Estimates for ideal, clean interfaces

Crystal; Method; Remark; Work of separation [J/m²]
orthorhombic HfSi(210) on a rhombohedral GeTe(11-20) substrate; surrogate r2SCAN+rVV10; this method failed a lab check: work of separation; 1.26
P6/mmm MgB2(10-10) on Pmn21 WTe2(001); surrogate r2SCAN+rVV10; -; 1.22
cubic Sc2O3(100) on a cubic PbSe(100) substrate; surrogate r2SCAN+rVV10; -; 1.11
tetragonal Zr2Ni(101) on a rhombohedral B6As(10-11) substrate; surrogate r2SCAN+rVV10; this method failed a lab check: work of separation; 5.52